# ML estimates for possibly hypothetical materials

Calculations on MgBeSe2 (space group P3m1) with ML-HSE yield a predicted E_g of 3.38 eV. With ML-HSE, we obtain for Sr4LiLa3Mo2N10 (space group P-1) a predicted E_g of 2.54 eV. With ML-HSE, we obtain for SrGaReO5 (space group C2/c) a predicted E_g of 0.94 eV. Calculations on RaHfSe3 (space group Pnma) with ML-DD-r2SCANH with spin-orbit coupling yield a predicted E_g of 1.31 eV. Calculations on P12H12N2O8Se (space group P-1) with ML-HSE yield a predicted E_g of 3.87 eV. With ML-HSE, we obtain for Pd3ScS4 (space group Pm-3n) a predicted E_g of 0.00 eV. Calculations on Tl4Sb8Sc3Te19 (space group C2) with ML-HSE yield a predicted E_g of 0.00 eV. Calculations on Hf3SnO8 (space group P2/c) with ML-HSE yield a predicted E_g of 5.58 eV. With an ML model of an optimally tuned hybrid with spin-orbit coupling, we obtain for SrMg2CdO4 (space group I41/amd) a predicted E_g of 3.91 eV. With ML-GW (G0W0@HSE06), we obtain for ordered HgS0.875Se0.125 (space group F-43m) a predicted E_g of 0.47 eV. With ML-HSE, we obtain for LuY2Ga3O9 (space group P63cm) a predicted E_g of 4.63 eV. Calculations on LiCuPd3Pt3Au (space group I-4) with ML-HSE yield a predicted E_g of 0.00 eV. Calculations on Y7GeW8O32 (space group P1) with ML-HSE yield a predicted E_g of 1.48 eV. Calculations on Rb2IrAgH6 (space group P-3m1) with ML-G0W0 with spin-orbit coupling yield a predicted E_g of 4.80 eV. Calculations on Na5Gd4Ge4O16F (space group I-4) with ML-DD-r2SCANH yield a predicted E_g of 7.33 eV. With ML-DD-r2SCANH with spin-orbit coupling, we obtain for Li2O2 (space group P42/mnm) a predicted E_g of 7.75 eV. With ML-DD-r2SCANH with spin-orbit coupling, we obtain for MgSiTeO5 (space group C2/c) a predicted E_g of 5.31 eV. Calculations on Y3PS3 (space group R3c) with ML-DD-RSH-CAM with spin-orbit coupling yield a predicted E_g of 1.72 eV. With ML-HSE, we obtain for Na2CeUTe4 (space group P2/m) a predicted E_g of 1.33 eV. Calculations on NaTa3O8 (space group Ibam) with ML-HSE yield a predicted E_g of 4.40 eV. With ML-G0W0 with spin-orbit coupling, we obtain for Mg2HfO4 (space group P4122) a predicted E_g of 7.40 eV. Calculations on RbPuO3 (space group Pm-3m) with ML-HSE yield a predicted E_g of 2.45 eV. Calculations on Ca3SbBr3 (space group Pm-3m) with ML-HSE yield a predicted E_g of 2.34 eV. With ML-DD-RSH-CAM with spin-orbit coupling, we obtain for beta-NiC2O4 a predicted E_g of 7.19 eV. With ML-HSE, we obtain for InSbTe2Se (space group P1) a predicted E_g of 0.98 eV. Calculations on RbY2AsTe2 (space group P-3m1) with ML-HSE yield a predicted E_g of 1.00 eV. With ML-HSE, we obtain for Rb3Bi3ZrS8 (space group R-3m) a predicted E_g of 2.44 eV. With ML-HSE, we obtain for Ba6Hf3O10S2 (space group P21/c) a predicted E_g of 3.91 eV. With ML-HSE, we obtain for RbBa6Tl2F15 (space group R3m) a predicted E_g of 5.53 eV. Calculations on BaNbVO6 (space group P3) with ML-HSE yield a predicted E_g of 4.27 eV. With ML-HSE, we obtain for HfSe2Cl2 (space group P-1) a predicted E_g of 1.91 eV. With ML-HSE, we obtain for K2MoBr4O14 (space group I4/mmm) a predicted E_g of 4.27 eV.